crystal & symmetry & functional & electrical resistivity at 300 K [μΩ cm] \\
\hline
MgCuSn & F-43m & ML-PBEsol + SOC & 5.8 \\
orthorhombic Cu$_{2}$Ni$_{4}$TmZn$_{9}$ & Fmmm & ML-DFT-r2SCAN & 15.5 \\
orthorhombic In$_{6}$Mn$_{6}$Sc & Immm & ML-DFT-r2SCAN & 84 \\
orthorhombic CoFeGa$_{3}$In$_{3}$ & Imm2 & ML-DFT-r2SCAN & 64 \\